amorphous Si43Ti25Ta23Al9 oxide was studied in an ML model of a learned potential, where its mass density equals 3.73 g/cm3.

Within an ML model of a learned potential, amorphous Si48Mg41La11 oxide is found to have a mass density of 3.15 g/cm3.

SiAlOxNy glass (Si:Al = 70:30, O:N = 64:36) was studied in an ML model of a learned potential, where its mass density equals 2.71 g/cm3.

Si₀.₁₅Sb₀.₁₇S₀.₆₈ glass was studied in an ML model of a learned potential, where its mass density equals 2.70 g/cm3.

Within an ML model of a learned potential, amorphous Ge18Si28Sb5S23Se26 is found to have a mass density of 3.18 g/cm3.

Within an ML model of a learned potential, amorphous Mg76Al16Si8 oxide is found to have a mass density of 2.89 g/cm3.

Within an ML model of a learned potential, amorphous As31Ge7Se62 is found to have a mass density of 4.15 g/cm3.

Within an ML model of a learned potential, SiSrTaOxNy glass (Si:Sr:Ta = 57:27:16, O:N = 63:37) is found to have a mass density of 4.22 g/cm3.